Estimated by a model fitted to DFT

crystal, case, theory, remark, "0/-2 level, VBM-referenced [eV]"
wurtzite GaN, P at a site normally held by N in the first coordination shell of O at an interstitial site, ML-HSE06, shallow levels aren't counted, 2.67